Surrogate-model predictions

At the ML-estimated r²SCAN+rVV10 level, BaAgP(10-10) (P63/mmc) covered by SiC(110) (F-43m) shows a separation work of 1.32 J/m^2.
According to ML-estimated r²SCAN+rVV10, Fm-3m PbTe(110) on Pa-3 MgSe2(110) has a separation work of 0.8 J/m^2.
According to ML-estimated r²SCAN+rVV10, Fm-3m AcH2(110) on Ccce AuSn4(001) has a separation work of 1.28 J/m^2.
According to ML-estimated r²SCAN+rVV10, Mo3B2(100) (P4/mbm) covered by Ag3Sn(100) (Pmmn) has a separation work of 2.75 J/m^2.
According to ML-estimated r²SCAN+rVV10, Ba3P2O8(0001) (R-3m) covered by TiAl(101) (P4/mmm) (remark: this method failed a lab check: work of separation) has a separation work of 0.72 J/m^2.
According to ML-estimated r²SCAN+rVV10, Co(100) (Fm-3m) covered by Pd3Sn(100) (Pm-3m) has a separation work of 3.64 J/m^2.
According to ML-estimated r²SCAN+rVV10, PtF4(100) (Fdd2) covered by MoS2(0001) (P63/mmc) has a separation work of 0.51 J/m^2.
At the ML-estimated r²SCAN+rVV10 level, Pm-3m LaPd3(110) on P4/mmm TiAl(110) shows a separation work of 3.56 J/m^2.
At the ML-estimated r²SCAN+rVV10 level, CoPt(100) (P4/mmm) covered by WSi2(001) (I4/mmm) shows a separation work of 4.57 J/m^2.
At the ML-estimated r²SCAN+rVV10 level, the CoSi2(111) (fluorite structure)–Ga(010) interface (remark: this method has passed no lab check, and failed one on pairs that react) shows an ideal work of separation (W_sep) of 2.57 J/m^2.
At the ML-estimated r²SCAN+rVV10 level, the B-terminated NbB2(0001) (aluminium diboride structure)–NiAl(110) interface (remark: this method has passed no lab check, and failed one on pairs that react) shows an ideal work of separation (W_sep) of 3.33 J/m^2.
At the ML-estimated r²SCAN+rVV10 level, Pm-3m HoHg(110) on I-43d Bi4Ge3O12(100) (remark: this method failed a lab check: work of separation) shows a separation work of 2.66 J/m^2.
At the ML-estimated r²SCAN+rVV10 level, Sr2Ta2O7(010) (Cmcm) covered by Ag2SO4(011) (Fddd) shows a separation work of 0.96 J/m^2.
At the ML-estimated r²SCAN+rVV10 level, the Al-terminated Ta2AlC(0001) (211 MAX structure)–Ir(111) interface (remark: this method has passed no lab check, and failed one on pairs that react) shows an ideal work of separation (W_sep) of 5.02 J/m^2.
According to ML-estimated r²SCAN+rVV10, V8N(110) (P42/mnm) covered by RuAl(100) (Pm-3m) has a separation work of 7.16 J/m^2.
At the ML-estimated r²SCAN+rVV10 level, RbErS2(0001) (R-3m) covered by MnPt(001) (P4/mmm) (remark: this method failed a lab check: work of separation) shows a separation work of 0.37 J/m^2.
At the ML-estimated r²SCAN+rVV10 level, Fm-3m Pd(100) on Pnma Ir2Si(001) shows a separation work of 3.72 J/m^2.
At the ML-estimated r²SCAN+rVV10 level, Mo3B2(100) (P4/mbm) covered by NbGa3(001) (I4/mmm) shows a separation work of 4.21 J/m^2.
At the ML-estimated r²SCAN+rVV10 level, OsSb2(101) (Pnnm) covered by Zr9S2(001) (I41/amd) (remark: this method failed a lab check: work of separation) shows a separation work of 3.46 J/m^2.
At the ML-estimated r²SCAN+rVV10 level, I41/amd Sn(110) on I4/mmm Ba2SnO4(001) (remark: this method failed a lab check: work of separation) shows a separation work of 0.66 J/m^2.
According to ML-estimated r²SCAN+rVV10, LiTl(110) (Pm-3m) covered by Ti3Se4(10-10) (P63/m) has a separation work of 1.14 J/m^2.
At the ML-estimated r²SCAN+rVV10 level, GeTe(110) (Fm-3m) covered by CaCrO4(100) (I41/amd) shows a separation work of 0.45 J/m^2.
At the ML-estimated r²SCAN+rVV10 level, HoRh(111) (Pm-3m) covered by Ti2AlN(0001) (P63/mmc) shows a separation work of 4.06 J/m^2.
According to ML-estimated r²SCAN+rVV10, NdCd(110) (Pm-3m) covered by ZrH2(101) (I4/mmm) has a separation work of 1.85 J/m^2.